Predictions of a model fitted to DFT for real and hypothetical materials (not first-principles results).

Q: What does ML-DFT (r2SCAN) give for HfWO₅ in C2/c?
A: The Poisson's ratio is 0.277.

Task: estimate the ML-DFT (r2SCAN) result for SrScSn₂ in Amm2.
Answer: Poisson's ratio 0.254

Q: What does ML-r2SCAN+rVV10 give for PtP₂O₆ in C2?
A: The Poisson's ratio is 0.261.

Task: estimate the ML-r2SCAN+rVV10 result for CuTe6Rh2Au3 in P4/mmm.
Answer: Poisson's ratio 0.380